These calculated values have been blurred a little, so none is exact

Calculations on a nearest-neighbor pair of silicon on the hafnium site and magnesium replacing a hafnium atom in monoclinic HfO2 with approximate HSE06 (remark: the host may rearrange around Mg_Hf–Si_Hf(+1); a lower state of Mg_Hf–Si_Hf(+1) may be missing) yield a binding energy for Mg_Hf(0) + Si_Hf(+1) → Mg_Hf–Si_Hf(+1) of 1.1 eV.
With approximate HSE06, we obtain for the C_O-Li_Ga pair in β-Ga2O3 [C2/m] (remark: C_O–Li_Ga(+4) has rearranged away from the named sites) a stabilization energy of the pair in C_O(+4) + Li_Ga(0) → C_O–Li_Ga(+4) of 7 eV.